Within ML-r2SCAN meta-GGA, monoclinic NaHP$_{2}$O$_{6}$ in C2/c is found to have an optical birefringence of 0.06.
triclinic Al$_{2}$ZnP$_{4}$O$_{14}$ in P$\bar{1}$ was studied in ML-r²SCAN and HSE06, where its optical birefringence equals 0.03.
monoclinic FePa$_{2}$O$_{6}$ in C2/m was studied in ML-HSE06 hybrid DFT, where its optical birefringence equals 0.16.
Within ML-HSE06, on the structure from r²SCAN+U, of the electrons alone, at long wavelengths, monoclinic Na$_{6}$Mg$_{3}$CrGe$_{2}$O$_{12}$ in Pm is found to have an optical birefringence of 0.04.
Within ML-r²SCAN+U and HSE06, orthorhombic Rb$_{3}$Co(NO$_{3}$)Br$_{4}$ in Pnma is found to have an optical birefringence of 0.04.
hexagonal CsYTe$_{2}$ in P6$_{3}$/mmc was studied in ML-HSE06 hybrid DFT, where its optical birefringence equals 0.23.
Within ML-HSE06, of the electrons alone, at long wavelengths, CaMg2Sc6O12 in P-6 is found to have an optical birefringence of 0.05.
Within ML-r²SCAN+rVV10 and PBEsol+U, tetragonal K$_{3}$AlZnSe$_{4}$ in P4/nmm is found to have an optical birefringence of 0.17.